Properties predicted by machine learning for possibly hypothetical materials (not simulated directly).

compound	space group	system	theory	remark	result
AlAs–In0.25Al0.75As0.25Sb0.75 heterointerface on a (110) InAs substrate	-	-	ML-HSE06 with spin–orbit coupling	this method failed a lab check	conduction-band offset (In0.25Al0.75As0.25Sb0.75 minus AlAs) 0.61 eV
cadmium germanium nitride	I-42d	Pb substituting for Ge (Pb(Ge))	ML-HSE06	further charges may be stable	transition level ε(+/0) measured from the VBM 0.58 eV
YGaO3	P63cm	O interstitial (O(i))	ML-r²SCAN with HSE06 band edges	further charges may be stable	transition level ε(+/0) measured from the VBM 1.12 eV
amorphous Si57Ta43 oxide	-	-	ML-HSE06	a learned potential made the glass	predicted Eg (with band tails) 5.15 eV
stack with a mixed oxide of tellurium (75%) and europium (25%) between amorphous SiO2 and amorphous HfO2	-	-	ML-r2SCAN	a learned potential made the glass; this method failed a lab check; the HfO2 is largely crystalline	change in threshold voltage -0.751 V
(310)-oriented RbKTl2O2 surface	Cm	from the bulk band edges	ML-r2SCAN	-	ionization potential (IP) 3.27 eV
CaSi2N2	P4/mbm	(110) surface	ML-r2SCAN	-	WF 2.85 eV
NaV2F5	Pmn21	-	ML-r²SCAN+U, with HSE06's ε∞	-	ε(0) 5.83
Zn2PdO4	Cm	(101) surface, from the bulk band edges	ML-r2SCAN	-	ionization potential (IP) 6.10 eV
Ru(0001) on GaN(11−20) (wurtzite structure)	-	-	ML-r²SCAN+rVV10 with HSE06 band edges	-	Schottky barrier Φn 1.34 eV
amorphous Te21Si12.3O66.7	-	-	ML-r²SCAN+rVV10	a learned potential made the glass	E_form -1.75 eV per atom
Nb5Co4Pd	C2/m	-	ML-r²SCAN, quasi-harmonic to first order	-	direction-averaged linear expansion coefficient αL(300 K) computed with the r2SCAN functional 7.6 ppm/K
CaY2Se2O2	Cccm	-	ML-r2SCAN	-	ε(0) 17.3
Hf3Lu on amorphous SiO2	-	-	ML-r2SCAN	a learned potential made the glass; this method failed a lab check	effective workfunction Φ_eff 3.48 eV
Cu2MnGeS4	I-4	-	ML-r2SCAN	-	effective mass of a hole (m*h) 1.49 m0
(121)-oriented Cr2ZnGe surface	Pmmn	-	ML-r2SCAN	-	WF 4.47 eV
Cs3KTl2F6	C2/m	-	ML-r2SCAN	-	effective mass of a hole (m*h) 5.5 m0
P63/mmc InSe(0001) on I4/mcm AgAuF4(100)	-	-	ML-r²SCAN+rVV10	this method failed a lab check	work of separation W_sep 0.28 J m-2
Sm3YMg3ZnPd8	P4/mmm	neutral Pd vacancy defect (Vac(Pd)), Pd-rich limit	ML-r2SCAN	-	defect formation enthalpy ΔHf 1.29 eV
amorphous germanium-tellurium-selenium (49 at.% Ge, 16 at.% Te and 35 at.% Se)	-	-	ML-r²SCAN+rVV10	a learned potential made the glass	Young's modulus 29.1 GPa
(110)-oriented Tl2Cu2RuO8 surface	P4/mmm	-	ML-r2SCAN	-	surface energy per unit area 0.49 J m-2
InBr(110) (Cmcm)/Si(110) (Fd-3m) junction	-	-	ML-r²SCAN+rVV10 with HSE06 band edges	-	valence-band offset (InBr minus Si) -0.08 eV
ZnCoOSe	P21/m	-	ML-r²SCAN and HSE06	-	ε(0) 9.6
(20-1)-oriented C4H5O4NS surface	P-1	-	ML-r2SCAN	-	ionization potential (IP) 6.64 eV
Cr2RhPt2	I4mm	-	ML-r2SCAN	-	bulk modulus K 200 GPa
SrCo2O4	R3	N substituting for O (N(O))	ML-r²SCAN with HSE06 band edges	further charges may be stable	transition level ε(0/−) measured from the VBM 2.09 eV
monolayer Sb2Te3 on As(01-12)	-	-	ML-r²SCAN+rVV10 with HSE06 band edges	this method failed a lab check	Schottky barrier Φn -0.04 eV
(11-2)-oriented NiPd3Zn surface	C2/c	-	ML-r2SCAN	-	surface energy per unit area 1.49 J m-2
Bi14O16(SO4)5	C2	Nb substituting for O (Nb(O))	ML-r²SCAN with HSE06 band edges	further charges may be stable	transition level ε(0/−) measured from the VBM 2.96 eV
GaAs0.8125P0.1875–Ge heterointerface on a (001) GaSb substrate	-	-	ML-HSE06 with spin–orbit coupling	this method failed a lab check	valence-band offset (GaAs0.8125P0.1875 minus Ge) -0.44 eV
Cr(110) on SiC(11−20) (4H structure)	-	-	ML-r²SCAN+rVV10	this method failed a lab check	work of separation W_sep 3.66 J m-2
(001)-oriented Ag2Al3 surface	P-3m1	-	ML-r2SCAN	-	WF 4.25 eV